Wherever a method is named below, the value is a machine-learned estimate of what it would give, not a calculation or measurement. Some random noise has been added.

For reference, the ML-estimated HSE06 association energy (energy released on pairing, with all species neutral) for a pair of adjacent defects in InGaZnO4 (P2/m) comprising one Co atom in place of a host Ga atom and one B atom in an interstitial position is 1.6 eV.
Checked the ML-estimated r2SCAN impurity-modified work of separation for the Ni(001)/baddeleyite-type HfO2(001) junction incorporating a sheet density of 9.5e14 O atoms per cm² (remark: not checked against measurements) and got about 0.9 J/m².
Question: For a vacancy with three Al on neighbouring lattice sites in silicon after capturing one Sc atom in an interstitial position, what is the incremental binding energy (separate cluster and interstitial minus the combined complex, all neutral) in ML-estimated HSE06? Answer: 2.1 eV.
Result for silicon containing Li on the Si sublattice and an extra Fe atom between lattice sites as nearest neighbours, ML-estimated HSE06 level, defect-pair binding energy (all species neutral, positive for attraction): 2.5 eV.
Applied to an interface holding 8.1e14 atoms/cm² of B between CuAu(101) and ZnF2(110) (rutile structure) (remark: not checked against measurements), ML-estimated r2SCAN gives the relaxed interfacial work of separation as 0.4 J/m².
For a film of TiAl(101) on tetragonal zirconia-type HfO2(101) with Cl at an areal density of 3.3 nm^-2 at the interface (remark: not checked against measurements), ML-estimated r2SCAN gives the relaxed interfacial work of separation as 0.3 J/m2.
With exchange and correlation described by ML-estimated HSE06, the defect-pair binding energy for the first-neighbour pair formed by one Hf atom in place of a host Si atom and one Zn atom in place of a host Si atom in SiGe, ordered as zinc blende (the real alloy is random) (remark: all defects neutral) is 0.8 eV.
With the ML-estimated r2SCAN functional, the minimum segregation energy (interface minus semiconductor interior, at the most favourable site) for an interstitial B atom at the Si(111) face beneath a layer of Cd (remark: an idealized interface) works out to -1.7 eV.
Applied to the Ni(111)-on-tetragonal zirconia-type ZrO2(001) interface carrying O at 14.2 atoms per nm² (remark: not checked against measurements), ML-estimated r2SCAN gives the relaxed separation work as 0.6 J/m².
